formula  symmetry  system  method  result
Lu2Ta3B4C3  Immm  (112) surface  an ML model of the study of adsorption in HSE06 (starting from r2SCAN's structures)  adsorption energy of O by HSE06 -1.98 eV
PaGeTe9Pd  P-6m2  (0001) surface  ML-RPBE  adsorption energy of H by RPBE 0.29 eV
Ba2LaRh  P4/nmm  (100) surface  ML-RPBE  adsorption energy of Cl by RPBE -2.79 eV
CaNi3Zn2  C2/m  (11-3) surface  an ML model of the study of adsorption in HSE06+D4 (starting from r2SCAN's structures)  adsorption energy of CO by HSE06+D4 -2.39 eV
Li2HP3O9  P2_1  (001) face  an ML model of the study of adsorption in HSE06+D4 (starting from r2SCAN's structures)  adsorption energy of H by HSE06+D4 1.45 eV
KMn9TaGa26O5  I4mm  (114) face  an ML model of the study of adsorption in HSE06 (starting from r2SCAN's structures)  adsorption energy of CO by HSE06 -1.33 eV
YCaSb2  P4/nmm  (101) face  ML-RPBE  adsorption energy of S by RPBE -1.53 eV
In4Al2S9  Cmc2_1  (010) face  ML-RPBE  adsorption energy of C by RPBE 4.44 eV
NaAl2PN4  Pmn2_1  (010) face  an ML model of the study of adsorption in HSE06+D4 (starting from r2SCAN's structures)  adsorption energy of O by HSE06+D4 1.44 eV
SnBe7Te8  R3m  (11-20) face  ML-RPBE  adsorption energy of N by RPBE 0.72 eV
Mg2HfSn3  P4/mmm  (001) face  ML-RPBE  adsorption energy of C by RPBE 3.17 eV
Fe2CdSi  Fm-3m  (110) face  an ML model of the study of adsorption in HSE06+D4 (starting from r2SCAN's structures)  adsorption energy of S by HSE06+D4 -2.14 eV
Ir2MnGe  Fm-3m  (110) face  ML-RPBE  adsorption energy of H by RPBE -0.57 eV
Pd2Pt8Zn  C2/m  (201) surface  ML-DFT (r2SCAN)  adsorption energy of NH3 by r2SCAN -1.26 eV
Mn6Nb4Po5Bi2Sb3  P-6m2  (11-21) face  ML-RPBE  adsorption energy of H by RPBE -0.39 eV
CuBi6Pd  Cm  (010) face  an ML model of the study of adsorption in HSE06+D4 (starting from r2SCAN+rVV10's structures)  adsorption energy of CO by HSE06+D4 -0.51 eV
LiAgBi8  I4/mmm  (310) face  an ML model of the study of adsorption in HSE06+D4 (starting from r2SCAN's structures)  adsorption energy of CO by HSE06+D4 -0.41 eV
La6AgGa  I4/mmm  (103) face  ML-RPBE  adsorption energy of H by RPBE -0.73 eV
CeFe2Zn2  I4/mmm  (103) face  ML-DFT (r2SCAN)  adsorption energy of O by r2SCAN -2.05 eV
Ir5Ca4  I4/mmm  (301) face  ML-DFT (r2SCAN)  adsorption energy of CO by r2SCAN -2.72 eV
Y2Te3  C2/m  (010) surface  ML-RPBE  adsorption energy of S by RPBE -0.45 eV
Y2Tl6Fe3Ni10  P4mm  (111) surface  ML-RPBE  adsorption energy of OH by RPBE -0.89 eV
V2Pd5Co5  C2/m  (311) face  an ML model of the study of adsorption in HSE06 (starting from r2SCAN's structures)  adsorption energy of O by HSE06 -1.19 eV
Gd2Al2In  Cmmm  (131) face  ML-BEEF-vdW, on RPBE's structures  adsorption energy of H by BEEF-vdW -0.59 eV
Al12Zn7In2Ag3Bi22  P3121  (01-11) surface  ML-RPBE  adsorption energy of HCOO by RPBE -1.72 eV
Y6SiAs2S3  C2/m  (201) face  ML-DFT (r2SCAN)  adsorption energy of O by r2SCAN -1.58 eV
ZrC (zirconium carbide)  Fm-3m  (100) face  an ML model of the study of adsorption in HSE06 (starting from r2SCAN's structures)  adsorption energy of CO by HSE06 -1.21 eV
Ga5As3Te3  Pmm2  (010) face  ML-RPBE  adsorption energy of S by RPBE -0.05 eV
CoRhTi2  P21/m  (011) surface  ML-RPBE  adsorption energy of H by RPBE -0.68 eV
Ni5RuAl6  Cmmm  (001) face  an ML model of the study of adsorption in HSE06+D4 (starting from r2SCAN+rVV10's structures)  adsorption energy of CO by HSE06+D4 -1.88 eV
Zr3TaC4  Cmmm  (201) face  ML-DFT (r2SCAN)  adsorption energy of F by r2SCAN -1.12 eV
TiTe2 (titanium ditelluride)  P4_2/mnm  (100) face  an ML model of the study of adsorption in HSE06 (starting from r2SCAN's structures)  adsorption energy of NH3 by HSE06 -0.74 eV